Surrogate-model predictions

Formula; Symmetry; Case; Functional; Remark; Transition level above valence band (-2/-3) [eV]
monoclinic HfO2; P21/c; nearest-neighbour pair of a single Si atom replacing O and B at a site normally held by Hf; estimated HSE06; shallow levels aren't counted; 3.92